# A fitted model's guesses for possibly hypothetical materials

| Formula | Space group | System | Method | IP [eV] |
|---|---|---|---|---|
| GaInTl2P4 | #82 | (110) facet | ML-r2SCAN+rVV10 | 5.22 |